A fitted model's guesses for possibly hypothetical materials (not simulated directly)

Rb3CuGe4(001) [No. 59], from the bulk band edges by ML-r²SCAN -> ionisation energy 2.1 eV
ordered In0.5Al0.5O2(331) [No. 65], from the bulk band edges by ML-HSE -> ionisation energy 7.6 eV